Estimated by a model fitted to DFT

ML-HSE06 hybrid DFT gives Sb on In's site next to a vacancy of P in zinc-blende InP (F-43m) (remark: shallow levels aren't counted) a (+/0) thermodynamic transition level above the valence band edge of 1.15 eV.
ML-HSE06 hybrid DFT gives a nearest-neighbor P_N–Ge_Si pair in β-Si₃N₄ an E_bind (positive if bound) for Ge_Si⁰ + P_N⁺ → (Ge_Si–P_N)⁺ of 0.4 eV.
ML-predicted r2SCAN meta-GGA predicts that N interstitial migration in zincblende CdTe (1+ charge state) has a migration barrier of 0.86 eV.
ML-predicted HSE06 hybrid DFT gives a nearest-neighbor V_Hf–Y_Hf pair in ferroelectric orthorhombic HfO₂ an E_bind (positive if bound) for Y_Hf⁻ + V_Hf²⁻ → (Y_Hf–V_Hf)³⁻ of -0.05 eV.
ML-HSE06 hybrid DFT gives Sr on Si's site next to vanadium (V, which isn't a vacancy) on Si's site in 4H-SiC (P63mc) (remark: shallow levels aren't counted) a (+/0) thermodynamic transition level above the valence band edge of 0.79 eV.
ML-HSE06 hybrid DFT predicts that a nearest-neighbor Re_Si–C_O pair in α-quartz SiO₂ (#154) has an E_bind (positive if bound) for C_O⁰ + Re_Si²⁺ → (C_O–Re_Si)²⁺ of 2.37 eV.
ML-predicted r2SCAN meta-GGA gives Al migration by the interstitial mechanism in ZrO2 (P21/c) (monoclinic, charge +1) a migration barrier of 2.55 eV.
estimated HSE06 hybrid DFT predicts that a nearest-neighbor V_C–B_C pair in C (#227) has an E_bind (positive if bound) for Fermi level in the middle of the gap of 1.92 eV.
estimated HSE06 hybrid DFT predicts that Al on Ga's site next to B on In's site in InGaZnO4 (P2/m) (an ordered alloy) has an E_bind (positive if bound) for Fermi level at the conduction band minimum of 0.03 eV.
ML-estimated r2SCAN meta-GGA gives the Cd–vacancy pair moving on the B sublattice in zincblende BAs (2+ charge state) a migration barrier of 3.23 eV.
estimated HSE06 hybrid DFT predicts that a nearest-neighbor N_O–Cl_O pair in cubic In₂O₃ (remark: shallow levels aren't counted) has a (5+/4+) thermodynamic transition level above the valence band edge of 0.72 eV.
ML-predicted HSE06 hybrid DFT predicts that a nearest-neighbor P_Al–Be_Al pair in cubic AlAs has an E_bind (positive if bound) for Fermi level in the middle of the gap of 0.7 eV.
surrogate HSE06 hybrid DFT predicts that Ba on Si's site next to P on Si's site in Si2N2O (Cmc21) has an E_bind (positive if bound) for Ba_Si²⁻ + P_Si⁺ → (Ba_Si–P_Si)⁻ of 2.02 eV.
ML-predicted HSE06 hybrid DFT gives a nearest-neighbor V_N–Nb_B pair in BN (#216) an E_bind (positive if bound) for Nb_B⁰ + V_N⁻ → (Nb_B–V_N)⁻ of 5.69 eV.
ML-estimated HSE06 hybrid DFT gives a nearest-neighbor Beᵢ–Ge_Ga pair in zincblende GaP an E_bind (positive if bound) for Fermi level at the conduction band minimum of 0.28 eV.
ML-estimated HSE06 hybrid DFT gives a nearest-neighbor Y_Ca–Ti_Ca pair in CaF₂ (#225) an E_bind (positive if bound) for neutral pair from neutral constituents of 0.63 eV.